Rough figures, taken from calculations and perturbed at random

monoclinic HfO2, single Ca atom replacing Hf and the H interstitial side by side
functional: approximate HSE06
-1/-3 charge-state transition energy above the VBM: 4.92 eV